Wherever a method is named below, the value is a machine-learned estimate of what it would give, not a calculation or measurement. Some random noise has been added.

Here the pair stabilization energy (energy saved by combining two neutral defects into a neutral complex) for the W interstitial as a nearest neighbour of Al substituting for Zr in Hf0.5Zr0.5O2 in hafnia's polar orthorhombic form, with Hf and Zr in alternate (001) planes is given by estimated HSE06 as about 6.00 eV.
The predicted defect-defect binding energy for the first-neighbour pair formed by interstitial H and a single Na interstitial in β-Ga2O3 (remark: all defects neutral), using estimated HSE06, is 0.8 eV.
Note on monoclinic HfO2 containing Si on the O sublattice and Y at a site normally held by Hf as nearest neighbours: pairing energy (isolated neutral defects minus neutral pair, positive if bound) with estimated HSE06 is 1.2 eV.
Q: What is the estimated r2SCAN minimum segregation energy (interface minus semiconductor interior, at the most favourable site) for Ag at an interstitial site at the interface of Nb2Se (relaxed from COD 2106860) on Si(001) (remark: an idealized interface)? A: about -1.8 eV.
Estimated HSE06 | N at a site normally held by Ge adjacent to Ta at a site normally held by Si in SiGe (F-43m) | neutral-pair binding energy (positive when the pair is more stable than its separate neutral parts) | 3.04 eV
For one C atom in an interstitial position placed at the NiSi2-on-Ge(111) interface (remark: an idealized interface), the dopant segregation energy (best interface site relative to the semiconductor interior, negative if the interface is preferred) at the estimated r2SCAN level of theory is -1.69 eV.
When SiC (F-43m) containing the Li interstitial and Ru at an interstitial site as nearest neighbours is treated with estimated HSE06, the neutral-pair binding energy (positive when the pair is more stable than its separate neutral parts) is about 1.0 eV.
Estimated r2SCAN relaxed work of adhesion for the In(101)/MgF2(110) (rutile structure) interface with an amount of H equivalent to 0.82 ML (remark: not checked against measurements): 0.1 J/m2.
With exchange and correlation described by estimated r2SCAN, the segregation energy (minimum dopant energy over interface sites minus its energy within the semiconductor) for an interface between Na and Si(001) containing an interstitial Li atom (remark: an idealized interface) is -0.7 eV.
